| crystal | space group | system | method | remark | result |
|---|---|---|---|---|---|
| InGeSiP | Cc | - | ML-HSE | - | predicted band gap E_g 1.44 eV |
| Fe5Ni3(100) surface | Cmmm | - | ML-r²SCAN | - | OH adsorption energy (r2SCAN) -1.08 eV |
| Sr6Mg2P2Te5(10-17) surface | R-3m | - | ML-r²SCAN+rVV10 | - | ionization energy 4.20 eV |
| CdNbO3F | P21/m | O vacancy | ML-HSE | further charges may be stable | (0/-) charge transition level above the VBM 4.31 eV |
| Hg0.5Mg0.5S/In0.5Al0.5P on GaAs(001) | - | - | ML-HSE06 + SOC | this method failed a lab check | hole barrier from Hg0.5Mg0.5S into In0.5Al0.5P -0.61 eV |
| crystalline Ni3Rh on amorphous HfSiO4 with 7 O/nm² between them | - | - | ML-r²SCAN | a learned potential made the glass | work of separation with slabs frozen at the interface geometry 1.18 J m⁻² |
| BaCu4P10 | Cm | - | ML-DD-r²SCANH with spin-orbit coupling | - | predicted band gap E_g 1.00 eV |
| InP/AlAs0.125P0.4375Sb0.4375 on Hg0.3125Mg0.6875S(001) | - | - | ML-HSE06 + SOC | this method failed a lab check | hole barrier from InP into AlAs0.125P0.4375Sb0.4375 -0.33 eV |